Crystal	Symmetry	Case	Method	Result
B₆Br₂FeH₆N₂S₂	C2/c	-	ML-r2SCAN+rVV10	distance to the next conduction band of its spin 0.03 eV
Ge₂O₇Se₃Y₄	I4₁/amd	-	ML-r2SCAN	hole mass (in the ab plane) 1.47 m_e
strontium metavanadate (SrV₂O₆)	C2/m	-	ML-r2SCAN	predicted gap slope with log volume -0.07 eV
AgBaSSe₂Y	Cmcm	-	ML-r2SCAN+rVV10	zero point energy 24.5 meV/atom
C₁₄H₁₃ClN₂O₃	P-1	-	ML-r2SCAN+rVV10 shifted to the HSE06 gap	onset of direct absorption at 10 per μm 3.51 eV
Br₉Cs₃Ge₂Mg	P-3m1	-	ML-r2SCAN+SOC	r2SCAN gap with the coupling 2.02 eV
Bi₅Pt₂Sc₅	P-3m1	-	ML-r2SCAN+D4	density 9.3 g/cm³
Al₂S₂Se	I4₁md	(100) surface plane, from the bulk band edges	ML-HSE06	electron affinity 2.58 eV